formula; symmetry; functional; VBM depth below vacuum [eV]
(40-1)-oriented K3YRh2Te6 surface; C2/m; ML-r²SCAN+rVV10; 4.03